A fitted model's guesses for real and hypothetical materials (not calculations)

We ran ML-r2SCAN+rVV10 with HSE06 band edges on a Mg(10$\bar{1}$1) contact to Ca$_{3}$SnO(110) (remark: this method failed a lab check) and found that its electron barrier height is 0.5 eV. We ran ML-r2SCAN+rVV10 with HSE06 band edges on an Al(100) contact to InGaAs$_{2}$(001) [zincblende (100)] (remark: this method failed a lab check) and found that its electron barrier height is 0.2 eV. We ran ML-r2SCAN+rVV10 with HSE06 band edges on I4/mmm Hf3Te2(001) on P-43n Ag3PO4(100) (remark: this method failed a lab check) and found that its electron barrier height is 0.5 eV. When an AuSn(10$\bar{1}$0) contact to PtGeSe(010) is calculated with ML-r2SCAN+rVV10 with HSE06 band edges (remark: this method failed a lab check), the electron barrier height is 0.3 eV. We ran ML-r2SCAN+rVV10 with HSE06 band edges on a Ni$_{3}$Sn$_{4}$(001) contact to La$_{2}$O$_{2}$Te(103) (remark: this method failed a lab check) and found that its electron barrier height is 1.5 eV. We ran ML-r2SCAN+rVV10 with HSE06 band edges on a TaB$_{2}$(0001) contact to TiO$_{2}$(100) [P4$_{2}$/mnm] (remark: this method failed a lab check) and found that its electron barrier height is 0.5 eV. We ran ML-r2SCAN+rVV10 with HSE06 band edges on a Gd$_{2}$BiO$_{2}$(103) contact to MnTe(10$\bar{1}$2), coincidence cell 2 (remark: this method failed a lab check; 4f levels left out) and found that its electron barrier height is 0.7 eV. We ran ML-r2SCAN+rVV10 with HSE06 band edges on a cubic RuAl(100) contact on rhombohedral BaSnF6(10-10) (remark: this method failed a lab check) and found that its electron barrier height is 1.0 eV. When a monoclinic MoO$_{2}$(010) contact to MgIn$_{2}$S$_{4}$(100) is calculated with ML-r2SCAN+rVV10 with HSE06 band edges (remark: this method failed a lab check), the electron barrier height is 0.8 eV. When a δ-NbN(100) contact to ZnCO$_{3}$(10$\bar{1}$4) is calculated with ML-r2SCAN+rVV10 with HSE06 band edges (remark: this method failed a lab check), the electron barrier height is 1.6 eV. We ran ML-r2SCAN+rVV10 with HSE06 band edges on P63/mmc TiSe(10-10) on Pmn21 AgCd2GaS4(100) (remark: this method failed a lab check) and found that its electron barrier height is 0.3 eV. When a Zr$_{5}$Te$_{6}$(10$\bar{1}$1) contact to ZnAl$_{2}$Te$_{4}$(100) is calculated with ML-r2SCAN+rVV10 with HSE06 band edges (remark: this method failed a lab check), the electron barrier height is 0.9 eV. When a Sb$_{2}$Te(0001) contact to Cu$_{2}$ZnSnS$_{4}$(100) is calculated with ML-r2SCAN+rVV10 with HSE06 band edges (remark: this method failed a lab check), the electron barrier height is 0.4 eV. When a FePt(001) contact to monoclinic HfO$_{2}$(10$\bar{1}$) is calculated with ML-r2SCAN+rVV10 with HSE06 band edges (remark: this method failed a lab check), the electron barrier height is 1.8 eV. We ran ML-r2SCAN+rVV10 with HSE06 band edges on a Sr(10$\bar{1}$1) contact to RbMgF$_{3}$(100) [Pm$\bar{3}$m] (remark: this method failed a lab check) and found that its electron barrier height is 1.5 eV. We ran ML-r2SCAN+rVV10 with HSE06 band edges on a PtSe$_{2}$(0001) contact to SnSe(100) [Pnma] (remark: this method failed a lab check) and found that its electron barrier height is 0.8 eV. We ran ML-r2SCAN+rVV10 with HSE06 band edges on a HfN(100) contact to SrS(100) (remark: this method failed a lab check) and found that its electron barrier height is 0.1 eV. We ran ML-r2SCAN+rVV10 with HSE06 band edges on a Bi(01$\bar{1}$2) contact to trigonal La$_{2}$O$_{3}$(0001) (remark: this method failed a lab check) and found that its electron barrier height is 2.7 eV. When Fd-3m LiZn(100) on Fm-3m PbS(100) is calculated with ML-r2SCAN+rVV10 with HSE06 band edges (remark: this method failed a lab check), the electron barrier height is -0.3 eV. We ran ML-r2SCAN+rVV10 with HSE06 band edges on Pnma PdSi(101) on Pnma Sr2Ge(001) (remark: this method failed a lab check) and found that its electron barrier height is 0.5 eV. When Pmmn RuB2(110) on I4/mmm Tb2O2Te(101) is calculated with ML-r2SCAN+rVV10 with HSE06 band edges (remark: this method failed a lab check; 4f levels left out), the electron barrier height is 1.4 eV. When a ZrS(001) contact to SrTa$_{2}$O$_{6}$(001) is calculated with ML-r2SCAN+rVV10 with HSE06 band edges (remark: this method failed a lab check), the electron barrier height is 0.2 eV. We ran ML-r2SCAN+rVV10 with HSE06 band edges on Fm-3m ZrN(100) on Fm-3m RbBr(100) (remark: this method failed a lab check) and found that its electron barrier height is 0.3 eV. We ran ML-r2SCAN+rVV10 with HSE06 band edges on a TiRu(111) contact to cubic C(111), coincidence cell 3 (remark: this method failed a lab check) and found that its electron barrier height is 4.2 eV. We ran ML-r2SCAN+rVV10 with HSE06 band edges on a ZrSiS(001) contact to rhombohedral Al$_{2}$O$_{3}$(01$\bar{1}$2) (remark: this method failed a lab check) and found that its electron barrier height is 4.7 eV. We ran ML-r2SCAN+rVV10 with HSE06 band edges on P4/mmm NbIr(100) on Fd-3m ZnGa2O4(110) (remark: this method failed a lab check) and found that its electron barrier height is 0.7 eV. When a Pd$_{4}$Se(001) contact to BaAgSb(0001) is calculated with ML-r2SCAN+rVV10 with HSE06 band edges (remark: this method failed a lab check), the electron barrier height is 0.7 eV. We ran ML-r2SCAN+rVV10 with HSE06 band edges on Im-3m K(111) on Pmc21 AlGaN2(010) [wurtzite (10-10)] (remark: this method failed a lab check) and found that its electron barrier height is 1.7 eV. When a PtSn$_{2}$(111) contact to BaTiF$_{6}$(01$\bar{1}$2) is calculated with ML-r2SCAN+rVV10 with HSE06 band edges (remark: this method failed a lab check), the electron barrier height is 0.6 eV. When a RuAl(111) contact to AlGaN$_{2}$(100) [wurtzite (11-20)] is calculated with ML-r2SCAN+rVV10 with HSE06 band edges (remark: this method failed a lab check), the electron barrier height is 2.2 eV. We ran ML-r2SCAN+rVV10 with HSE06 band edges on a Sc$_{5}$Ge$_{3}$(0001) contact to Bi$_{2}$O$_{2}$S(110) (remark: this method failed a lab check) and found that its electron barrier height is -0.5 eV. When rhombohedral BaSnF6(10-10) covered by L12 VIr3(100) is calculated with ML-r2SCAN+rVV10 with HSE06 band edges (remark: this method failed a lab check), the electron barrier height is 1.3 eV.